Approximate values: calculated results with some random noise added.

If approximate HSE06+SOC is used for As_Si at the a-Ti<sub>0.50</sub>Si<sub>0.50</sub>/Si contact (plane 3, site 1, 4 Si neighbours, sample 14), the resulting shift of the electron barrier is about -0.33 eV.
The approximate r2SCAN+rVV10 with HSE06 band edges prediction for the hole barrier from the lower sheet into the upper of a tin disulfide/bismuth oxyiodide van der Waals heterostructure (remark: this method failed a lab check: barrier for holes) is 0.4 eV.
With approximate HSE06, the transition level below conduction band (0/-1) for the vacancy-Mg pair (VN–MgAl) in wurtzite AlN is 0.6 eV.
With the approximate HSE06 (Ansatz, unrelaxed) functional, the shift of the electron barrier for B-doped a-Ti<sub>0.50</sub>Si<sub>0.50</sub>/Si contact sample 14 (dopant on Si site 4, layer 2, coordination: 3 Ti + 3 Si) works out to 0.29 eV.
Q: What is the approximate r2SCAN vacancy formation energy for the Sn–vacancy pair moving on the Ru sublattice in hcp Ru? A: 2.95 eV.
Our approximate HSE06 estimate of the binding energy (positive if they attract) (between neutral defects) for Mo on W's site next to P on Se's site in 2H-WSe2 (P63/mmc) is -0.21 eV.
The solute-vacancy binding energy (positive if they attract) obtained with approximate r2SCAN for Mg migration by the vacancy mechanism in Ag (Fm-3m, fcc, on Ag's site, paired with a vacancy of Ag) is 0.09 eV.
For B_Si at the a-Ti<sub>0.50</sub>Si<sub>0.50</sub>/Si contact (plane 4, site 2, 4 Si neighbours, sample 26), approximate HSE06+SOC gives the shift of the electron barrier as about 0.75 eV.
For the electron barrier from the first layer into the second of the junction between Al<sub>0.8125</sub>Ga<sub>0.1875</sub>As<sub>0.4375</sub>Sb<sub>0.5625</sub> and gallium antimonide, (001) orientation, at the in-plane lattice constant of AlP<sub>0.1875</sub>Sb<sub>0.8125</sub>, approximate HSE06+SOC yields about 0.00 eV.
The approximate r2SCAN with HSE06 band edges number for the electron barrier of the AlGaSb<sub>2</sub> (001)–platinum ditelluride interface (remark: this method failed its lab check) is about 0.9 eV.
For the Zr-N pair (ZrSi–NO) in alpha-quartz SiO<sub>2</sub> (P3<sub>2</sub>21), the lowest energy found relative to the nearest pair (charge -1, 3.53 Å apart) expected from approximate r2SCAN is about -0.69 eV.
With the approximate HSE06 functional, the migration barrier (in all three dimensions) for Ag migration by the interstitial mechanism in ZrO2 (P21/c, monoclinic, charge +1) works out to about 2.50 eV.
Our approximate r2SCAN (VASP, relaxed, spin orbit: False) estimate of the segregation energy from the bulk for substitutional Sn on Si site 2 (5 Zr and 1 Si neighbors) in the film of the amorphous Zr<sub>0.50</sub>Si<sub>0.50</sub>/Si contact (sample 2) is about 0.30 eV.
For a PtSeS/zirconium disulfide van der Waals heterostructure (remark: this method failed a lab check: barrier for holes), the hole barrier from the lower sheet into the upper expected from approximate r2SCAN+rVV10 with HSE06 band edges is about -0.21 eV.
For the hole barrier from the lower sheet into the upper of a PtSeS/MoSeTe van der Waals heterostructure (remark: this method failed a lab check: barrier for holes), approximate r2SCAN+rVV10 with HSE06 band edges yields 1.72 eV.
Applied to interstitial Ag (Ag<sub>i</sub>) diffusion in bulk 2H-WS<sub>2</sub> (+1 charge state), approximate r2SCAN gives the migration barrier (within the (0 0 1) plane) as about 0.6 eV.
Note that the approximate r2SCAN activation energy of diffusion for the W–vacancy pair moving on the Cu sublattice in fcc Cu is 2.26 eV.
